At the ML-r2SCAN+rVV10 with HSE06 band edges level, Y(0001) on Hf-ended SrHfO3(101) (orthorhombic perovskite structure) shows an n-type Schottky barrier height of 1.15 eV.
According to ML-r2SCAN with HSE06's shift, glassy (Al2O3)0.509(Li2O)0.216(SiO2)0.276 (remark: a learned potential made the glass; this method failed a lab check) has an estimated Tauc gap of 5.84 eV.
According to ML-r2SCAN+U, As6 Ca2 Mo1 O24 Zr3 (space group P213, #198) has an effective mass of holes of 29.1 m_e.
According to ML-r2SCAN, the (001) face of B2 Mg1 O5 S1 (space group Pnma, #62) has a γ_surf of 0.30 J/m².